compound & symmetry & case & theory & adsorption energy of N by RPBE [eV] \\
\hline
Ti$_{2}$Rh$_{5}$Ir intermetallic & Amm2 & (100) face & ML-RPBE & -0.67 \\